Estimates, from a fitted model

Columns: ML-estimated elastic constant C11 [GPa]; ML-estimated highest Γ-point phonon frequency [cm^-1]; ML-estimated formation enthalpy [eV/atom]; ML-estimated bulk modulus [GPa]
Nd$_{0.85}$Pr$_{0.15}$, 52 120 -0.05 31
AgCl$_6$InRb$_2$, 46.6 300 -1.63 29
CrFeTiO6, 209 890 -2.24 110
HfN$_{0.95}$O$_{0.05}$, 586 540 -1.97 270
Fe$_{0.53}$Ni$_{0.47}$, 236 280 -0.05 170
CePdFe5 (P4/mmm), 162 310 -0.15 120
HfMn$_2$O$_{15}$W$_2$, 109 1100 -1.97 48
NbSb, 215 230 -0.38 130
F$_2$, 6.3 1100 -0.22 4.0
Gd3Bi (Pm-3n), 92 130 -0.66 49
SrTiFe6Ru6O24, 310 760 -1.68 200
ordered Sr$_{0.5}$Ca$_{0.5}$S, 110 260 -2.47 58
Fe$_{2.925}$Ca$_{0.0324}$Pb$_{0.0486}$Mg$_{0.069}$Al$_{1.9}$Si$_3$O$_{12}$ (Ia-3d), 300 1000 -2.74 180
B$_2$NNi$_2$Tb, 313 970 -0.78 200
SCl$_6$ (sulfur hexachloride), 11.1 660 -0.29 7.7
HfS$_4$, 99 500 -1.16 31